- Sc6CuAl5 (Cmmm): ML-r²SCAN elastic stiffness C11 185 GPa
- Sr2Nb2Sb2AuO11 (Cmc21): ML-r²SCAN elastic stiffness C11 169 GPa
- Sr5Tc4MoO15 (C2/m): ML-r²SCAN+U elastic stiffness C11 305 GPa
- Eu4Rh12In (Im-3m): ML-r²SCAN elastic stiffness C11 200 GPa
- YAl7ZnIn4Ag7 (P-43m): ML-r²SCAN elastic stiffness C11 111 GPa
- BaZr(AsO4)2 (C2/m): ML-r²SCAN elastic stiffness C11 81 GPa
- C10H8N2O3S (P-1): ML-r²SCAN+rVV10 elastic stiffness C11 21 GPa
- PrMn2Ge2 (I4/mmm): ML-r²SCAN elastic stiffness C11 159 GPa
- Ag2MnSnSe4 (Pmn21): ML-r²SCAN and PBEsol+U elastic stiffness C11 67 GPa
- C2H6BaN4O5 (P21/c): ML-r²SCAN+rVV10 elastic stiffness C11 57 GPa
- Gd2Sn2O7 (C2/m): ML-r²SCAN elastic stiffness C11 182 GPa
- Zr8C4ON3 (R-3m): ML-r²SCAN elastic stiffness C11 461 GPa
- Mg6AgAl2 (P-62m): ML-r²SCAN elastic stiffness C11 91 GPa
- CoV5(PO4)6 (P1): ML-r²SCAN+U elastic stiffness C11 205 GPa
- Ag2MnGeS4 (I-4): ML-r²SCAN and HSE06 elastic stiffness C11 80 GPa
- ZnScN (P3): ML-r²SCAN elastic stiffness C11 260 GPa